# Approximate values from a learned model for real and hypothetical materials (not first-principles results)

Crystal & Theory & Interfacial dipole energy [eV] \\
\hline
HfS2(0001) [P-3m1] on top of Ba2ZnSb2(110) [Ibam], fit 2 & ML-r2SCAN+rVV10 & 2.67 \\
HgIn(11-20) [R-3m] on top of Rb2O(100) [Fm-3m] & ML-r2SCAN+rVV10 & 2.71 \\
Tb(10-11) [P6_3/mmc] on top of BaTiO3(100) [P4mm] & ML-r2SCAN+rVV10 & -0.86 \\
Pm-3m RbCaF3(100) on Pn-3m SiC2N4(111) & ML-r2SCAN+rVV10 & -1.17 \\
Pbcn W2C(010) on R3m GeTe(11-20) & ML-r2SCAN+rVV10 & 0.00 \\
CdS(11-20) [P6_3mc] on top of CdCl2(0001) [R-3m] & ML-r2SCAN+rVV10 & 0.22 \\
CuS(0001) [P6_3/mmc] on top of Sc2S3(001) [Fddd] & ML-r2SCAN+rVV10 & -0.62 \\
P63/mmc V2AlC(0001) on C2/c Nb2O5(100) & ML-r2SCAN+rVV10 & -0.26 \\
InGaO3(11-20) [P6_3/mmc] on top of BaS(100) [Fm-3m], fit 2 & ML-r2SCAN+rVV10 & 0.96 \\
Ni2Si(101) [Pnma] on top of GeTe(11-20) [R3m] & ML-r2SCAN+rVV10 & 0.30 \\
TmTl(110) [Pm-3m] on top of Te2O5(001) [P2_1] & ML-r2SCAN+rVV10 & -1.59 \\
NaCl(110) [Fm-3m] on top of Sb2Te3(0001) [R-3m] & ML-r2SCAN+rVV10 & 0.00 \\
Sr(10-10) [P6_3/mmc] on top of ZnF2(100) [P4_2/mnm] & ML-r2SCAN+rVV10 & -2.06 \\
Mo3B2(100) [P4/mbm] on top of ZnGa2O4(100) [Fd-3m], fit 2 & ML-r2SCAN+rVV10 & -1.26 \\
MoSi2(001) [I4/mmm] on top of Se(10-10) [P3_121], fit 2 & ML-r2SCAN+rVV10 & -0.25 \\
I-43d Sc4C3(110) on Pnma PrScO3(001) & ML-r2SCAN+rVV10 & 0.24 \\